Surrogate-model predictions

At the ML-predicted r2SCAN+rVV10 level, a film of Pd$_{4}$S(110) on CaCd$_{2}$P$_{2}$(0001) (remark: this method failed a lab check: work of separation) shows a work of separation (WoS) of 2.2 J/m².
According to ML-predicted r2SCAN+rVV10, a film of Ag(111) on ZnWO$_{4}$(110) (remark: this method failed a lab check: work of separation) has a work of separation (WoS) of 0.77 J/m².
According to ML-predicted r2SCAN+rVV10, a film of PdGe(111) on MgGeAs$_{2}$(110) (remark: this method failed a lab check: work of separation) has a work of separation (WoS) of 1.55 J/m².
According to ML-predicted r2SCAN+rVV10, a film of TbAs(100) on NbAu$_{2}$(10$\bar{1}$1) has a work of separation (WoS) of 2.03 J/m².
According to ML-predicted r2SCAN+rVV10, a film of ZrB$_{2}$(0001) on TaC(100) has a work of separation (WoS) of 3.79 J/m².
According to ML-predicted r2SCAN+rVV10, a film of YSi(001) on ScB$_{2}$(10$\bar{1}$1) has a work of separation (WoS) of 2.07 J/m².
At the ML-predicted r2SCAN+rVV10 level, a film of ErMg(110) on CaSnF$_{6}$(01$\bar{1}$2) (remark: this method failed a lab check: work of separation) shows a work of separation (WoS) of 3.83 J/m².
At the ML-predicted r2SCAN+rVV10 level, a film of MgCu$_{2}$(110) on trigonal SiO$_{2}$(10$\bar{1}$1) (remark: this method failed a lab check: work of separation) shows a work of separation (WoS) of 2.72 J/m².
According to ML-predicted r2SCAN+rVV10, Fd-3m Fe3O4(110) on Fm-3m Ag(100) has a work of separation (WoS) of 1.02 J/m².
According to ML-predicted r2SCAN+rVV10, a film of HfB$_{2}$(11$\bar{2}$0) on RbLuSe$_{2}$(11$\bar{2}$0) (remark: this method failed a lab check: work of separation) has a work of separation (WoS) of 1.22 J/m².
At the ML-predicted r2SCAN+rVV10 level, a film of CaTi$_{2}$O$_{4}$(010) on Ni$_{3}$Sn$_{4}$(001) shows a work of separation (WoS) of 1.6 J/m².
According to ML-predicted r2SCAN+rVV10, a film of Pt(111) on Bi$_{4}$Si$_{3}$O$_{12}$(100) (remark: this method failed a lab check: work of separation) has a work of separation (WoS) of 1.26 J/m².
According to ML-predicted r2SCAN+rVV10, a film of Nb(110) on hexagonal MoS$_{2}$(0001) (remark: this method failed a lab check: work of separation) has a work of separation (WoS) of 1.77 J/m².
According to ML-predicted r2SCAN+rVV10, a film of YRh$_{2}$(110) on Nb(110) has a work of separation (WoS) of 4.39 J/m².
According to ML-predicted r2SCAN+rVV10, P42/n Zr3Ge(100) on P-4m2 AlInP2(001) [zincblende (100)] (remark: this method failed a lab check: work of separation) has a work of separation (WoS) of 2.73 J/m².
At the ML-predicted r2SCAN+rVV10 level, I4/mmm TiAl3(112) on P63/mmc Hf(0001) shows a work of separation (WoS) of 3.66 J/m².